Properties predicted by machine learning for real and hypothetical materials (not calculations)

orthorhombic K₃Li₃La₂As₄ (Pbcn, no. 60) was studied in ML-r2SCAN, quasi-harmonic to first order, where its average linear CTE at 300 K (r2SCAN) equals 20.9 ×10⁻⁶ K⁻¹. the orthorhombic Mg₂PtGaO₆ (011) surface (Immm, no. 71) was studied in ML-r2SCAN, where its surface energy per unit area equals 1.27 J/m^2.